Formula; Space group; Functional; Result
SrIrAl9; #194; ML-DFT-r2SCAN; plasma frequency ωp 3.82 eV
La3Mo5Pt; P21/m; ML-DFT-r2SCAN; plasma frequency ωp 2.67 eV
Y2Pd3ZnAl4; #115; ML-DFT-r2SCAN; plasma frequency ωp 5.16 eV
Nb12Cu3Sn3Ge6Sb10; P4/nmm; ML-DFT-r2SCAN; plasma frequency ωp 2.31 eV
La3Y2Cd10Cu2Pt3; #65; ML-DFT-r2SCAN; plasma frequency ωp 3.36 eV
Ca5Er5Ir6Pt4; P-421m; ML-DFT-r2SCAN; plasma frequency ωp 2.81 eV
Ba4SrCa; #10; ML-r2SCAN, from the Fermi surface; average plasma frequency 1.46 eV
VCr3Pt12; #123; ML-DFT-r2SCAN; plasma frequency ωp 4.31 eV